ML estimates for real and hypothetical materials (not first-principles results):

Crystal & Symmetry & Method & Result \\
\hline
K2BeCdCl2F4 & #155 & ML-r2SCAN+rVV10 & atomic volume 18.0 A^3/atom \\
zincospiroffite (Zn2Te3O8) & - & ML-r²SCAN & strongest infrared line wavenumber 465 cm^-1 \\